Estimates, from a fitted model

ML-estimated band gap [eV]:
TbMnP0.95V0.05O | 0.75
LaTbS3 | 2.2
KAuCl0.04I3.96O12 [P1, no. 1] | 2.7
Te0.2Se0.8 | 1.4
Zn3NaSi2AsN4 | 2.7
Li6PO5I | 6.4
HgBiS2Cl [Pnma, no. 62] | 1.9
Sr2Zn0.56Ni0.44TeO6 | 3.9
InTeCl [P21/c, no. 14] | 2.4
Cs3AsW2.95Mo0.05O13 | 3.4
TaLu3O7 | 4.4
WY2Na6N6 | 2.2
TlI3 | 1.5
Al0.12Ga0.3572Fe0.0228In0.5P | 1.9
NaLi3Se2O6 [P21/c, no. 14] | 5.0
AgZnCsS2 | 3.1
ZnErRbTe3 | 1.8
Ba0.9Cr0.1Y2Te4 [Pnma, no. 62] | 1.2
Ba3Sn0.3Bi2.7Se8 | 0.9
LiAg2BiCl6 | 2.8
Nd1.97La0.03O3 [P-3m1] | 4.7
BiAgOTe [P4/nmm] | 0.55
Mg2Si0.75Ge0.25 | 0.76
Rb3.6Cs5.4Bi13S24 | 1.3